A fitted model's guesses for possibly hypothetical materials (not simulated directly).

When Na vacancy in Na3As in Fm-3m is calculated with ML-r²SCAN with HSE06 band edges (remark: further charges may be stable), the (-1/0) charge transition level above the VBM is 0.17 eV.